Estimates from a network trained on simulations (not calculations):

[ML-r²SCAN] strontium nickel zinc oxide SrNiZn2O4 (space group I-42m, No. 121): hole mass (in the ab plane) = 2.01 m_e
[ML-r²SCAN] barium strontium titanium hydride BaSr2Ti2H14 (space group I4/mmm, No. 139): hole mass (in the ab plane) = 1.61 m_e
[ML-r²SCAN] Ba2BeGe2O7 (space group P-42_1m, No. 113): hole mass (in the ab plane) = 6.7 m_e
[ML-r²SCAN+U] Ca7MnZnCoO11 (space group P4/mmm, No. 123): hole mass (in the ab plane) = 3.5 m_e